Predictions of a model fitted to DFT for materials that may not exist (not simulated directly):

1. amorphous Si-Hf-O (cation ratio Si:Hf = 79:21): ML-r²SCAN (remark: a learned potential made the glass) static dielectric constant 5.40
2. amorphous Si–Sb–Te (12 at.% Si, 10 at.% Sb and 78 at.% Te): an ML model of a learned potential mass density 5.35 g/cm³
3. Zn2Sb2O7 (Fd-3m), neutral oxygen vacancy, O-rich chemical potentials: ML-r²SCAN defect formation enthalpy ΔHf 3.12 eV
4. Zr3Ti7Zn8Co2(010) (Cm): ML-r²SCAN surface formation energy 1.87 J m-2
5. amorphous tungsten germanium niobium oxide (Ge/(W+Ge+Nb) = 0.11, Nb/(W+Ge+Nb) = 0.07): ML-r²SCAN (remark: a learned potential made the glass) static dielectric constant 11.1
6. La3LiSiSe7 (P63), Br on Se's site: ML-DD-RSH-CAM (remark: further charges may be stable) acceptor ionization energy (0/-1) 2.67 eV
7. Ga3AsP2 (Cc), interstitial copper: ML-HSE (remark: further charges may be stable) (+1/0) thermodynamic transition level above the valence band edge 1.88 eV
8. amorphous Ga30Al9Se61: an ML model of a learned potential mass density 4.31 g/cm³
9. Sb2O3(11-20) (R3m): ML-r2SCAN+rVV10 surface formation energy 0.29 J m-2
10. CuZn(110)–SrO-terminated SrTiO3(001) (cubic perovskite type) interface: ML-r2SCAN+rVV10 (remark: this method failed a lab check) reversible work per unit area to separate the interface into two free surfaces 0.81 J m-2
11. YIr2/GaN(000-1) Schottky junction: ML-r²SCAN interface energy 1.14 J m-2
12. Ba3Sc2Bi2SeS8 (C2), sulfur-site arsenic: ML-r2SCAN with HSE06 band edges (remark: further charges may be stable) (+1/0) thermodynamic transition level above the valence band edge 0.50 eV
13. β-Al0.75Ga1.25O3/β-Al0.25In0.5Ga1.25O3 on β-In0.5Ga1.5O3(010): an ML model of a dielectric-dependent hybrid + spin-orbit coupling (remark: this method failed a lab check) conduction band discontinuity ΔEc (positive if higher in β-Al0.25In0.5Ga1.25O3) -0.83 eV
14. ZrAu5Al (C2/m), (71-1) surface: ML-r²SCAN E_vac − EF 4.69 eV
15. crystalline MoAlN2/amorphous ZrO2: ML-r²SCAN (remark: a learned potential made the glass) ideal work of separation with unrelaxed surfaces 2.81 J m-2
16. ordered In0.75Ga0.25P (P-43m), phosphorus-site oxygen, at the defect's most favorable μ limit: ML-r2SCAN with HSE06 band edges (remark: further charges may be stable) E_form (EF at midgap) 1.62 eV
17. Ca2La3SnAs2N(001) (Cmcm): ML-r²SCAN surface formation energy 0.79 J m-2
18. Sr2ZnO3 (P-3m1), oxygen-site nitrogen: ML-r2SCAN with HSE06 band edges (remark: further charges may be stable) acceptor ionization energy (0/-1) 2.22 eV
19. CaCuOF (P4/nmm), calcium antisite on the copper site, at the defect's most favorable μ limit: ML-r2SCAN with HSE06 band edges (remark: further charges may be stable) E_form (EF at midgap) 2.89 eV
20. Sn4WGe3(3-2-12) (R3): ML-r²SCAN surface formation energy 0.68 J m-2
21. CsTeO2Cl (P2_1/m): ML-HSE estimated band-gap energy 3.72 eV
22. Ba3NF3 (P21/m), C on N's site: ML-HSE (remark: further charges may be stable) (+1/0) thermodynamic transition level above the valence band edge 0.96 eV
23. Cu2GaAlTe4 (I-4), gallium-site magnesium: ML-r2SCAN+rVV10 with HSE06 band edges (remark: further charges may be stable) acceptor ionization energy (0/-1) 0.02 eV
24. Pd7InS2 (Fm-3m): ML-r²SCAN estimated band-gap energy 0.00 eV